* Si<sub>22</sub>H<sub>14</sub>Cl<sub>2</sub>F<sub>4</sub>N<sub>6</sub>S<sub>2</sub>Zn (space group C2): ML-r²SCAN+rVV10 m<sub>h</sub>* 2.78 mₑ
* In<sub>0.25</sub>Al<sub>0.75</sub>N/Al<sub>0.4375</sub>Ga<sub>0.5625</sub>N heterojunction, pseudomorphic on GaN(10−10): ML-HSE06 + spin-orbit coupling (remark: this method failed a lab check) VBO (In<sub>0.25</sub>Al<sub>0.75</sub>N relative to Al<sub>0.4375</sub>Ga<sub>0.5625</sub>N) 0.00 eV
* Li<sub>2</sub>Ni<sub>31</sub>O<sub>32</sub> (space group R-3m): ML-r²SCAN+U conduction-band effective mass 1.42 mₑ
* In<sub>0.5</sub>Al<sub>0.125</sub>Ga<sub>0.375</sub>As/In<sub>0.1875</sub>Ga<sub>0.8125</sub>As<sub>0.4375</sub>P<sub>0.5625</sub> heterojunction, pseudomorphic on InAs(001): ML-HSE06 + spin-orbit coupling (remark: this method failed a lab check) VBO (In<sub>0.5</sub>Al<sub>0.125</sub>Ga<sub>0.375</sub>As relative to In<sub>0.1875</sub>Ga<sub>0.8125</sub>As<sub>0.4375</sub>P<sub>0.5625</sub>) -0.09 eV
* a-In<sub>0.58</sub>Ti<sub>0.16</sub>Al<sub>0.14</sub>Zn<sub>0.12</sub>O<sub>1.52</sub>: ML-r²SCAN+rVV10 (remark: a learned potential made the glass) mass density (ρ) 5.87 g/cm^3
* β-Al<sub>0.25</sub>Ga<sub>1.75</sub>O<sub>3</sub>/β-Al<sub>0.25</sub>In<sub>0.5</sub>Ga<sub>1.25</sub>O<sub>3</sub> heterojunction, pseudomorphic on β-Al<sub>0.25</sub>In<sub>0.25</sub>Ga<sub>1.5</sub>O<sub>3</sub>(010): an ML model of a dielectric-dependent hybrid + spin-orbit coupling (remark: this method failed a lab check) CBO (β-Al<sub>0.25</sub>In<sub>0.5</sub>Ga<sub>1.25</sub>O<sub>3</sub> relative to β-Al<sub>0.25</sub>Ga<sub>1.75</sub>O<sub>3</sub>) -0.48 eV
* TiMgO<sub>6</sub> (space group C2/m): ML-r²SCAN+rVV10 m<sub>h</sub>* 3.19 mₑ
* Al0.8125Ga0.1875As/Si0.25Ge0.75 on Si0.5Ge0.5(001): ML-HSE06 + spin-orbit coupling (remark: this method failed a lab check) CBO (Si<sub>0.25</sub>Ge<sub>0.75</sub> relative to Al<sub>0.8125</sub>Ga<sub>0.1875</sub>As) 0.03 eV